{"formula": "InGaTe₂ (indium gallium telluride)", "sg": "R3m, No. 160", "xc": "ML-r2SCAN, without spin-orbit coupling, over all directions", "CBM effective mass [m_0]": 0.198}
{"formula": "RbCeAuTe₃ (rubidium cerium gold telluride)", "sg": "P4/nnc, No. 126", "xc": "ML-HSE06", "predicted bandgap [eV]": 0.88}
{"formula": "SrHf₀.₅Sn₀.₅O₃/K₀.₅Ag₀.₅TaO₃, (001) orientation, at the in-plane lattice constant of KTa₀.₂₅Nb₀.₇₅O₃", "xc": "an ML model of a dielectric-dependent hybrid + spin-orbit coupling", "remark": "this method failed a lab check", "conduction band offset ΔEc (positive if lower in SrHf₀.₅Sn₀.₅O₃) [eV]": -2.54}
{"formula": "interface between Ag (001) and NaF (001)", "xc": "ML-r2SCAN+rVV10", "remark": "this method failed a lab check", "ideal work of separation [J m⁻²]": 0.36}